Estimates only: a machine-learned model predicted what each named method would give, and no value below is a calculation or measurement. Some random noise has been added.

The short answer is that the estimated r2SCAN separation energy per unit area (after relaxation, impurity kept on the side that minimizes the energy) for Sc2O3(110) (bixbyite structure) coated with NiAl(110), with 5.9 F atoms per square nanometre at the boundary (remark: not checked against measurements) is about 0.79 J/m2.
If you need the dopant segregation energy (positive if the dopant prefers the semiconductor interior to every interface site) for an interstitial Na atom sitting between the La film and the Ge(111) surface (remark: an idealized interface), estimated r2SCAN gives -1.22 eV.
Note that the estimated r2SCAN interface segregation energy for an interface between NiB and Si(110) containing the Al-on-Si substitution (remark: an idealized interface) is about -1.6 eV.
The short answer is that the estimated r2SCAN+rVV10 relaxed work of separation (cost per unit area of detaching the film, with the impurity on the more favourable face) for a layer of Cu(111) on a substrate of TaN-ended TaN(11-21) (ε-TaN structure) with 8.6 atoms/nm² of Al sandwiched between them (remark: this method has passed no lab check, and failed one on pairs that react) is about 3.0 J/m².
Applied to the nearest-neighbour pair of the Ni_Ga substitutional defect and Mg at a site normally held by Ga in GaAs, estimated HSE06 gives the pair dissociation energy (energy needed to split the neutral pair into isolated neutral defects) as about 0.2 eV.
In estimated r2SCAN, the relaxed film-substrate work of separation associated with an interface holding a sheet density of 9.7e14 B atoms per cm² between Bi(0001) and Pd2Si(0001) (Fe2P structure) (remark: not checked against measurements) is 0.4 J/m².
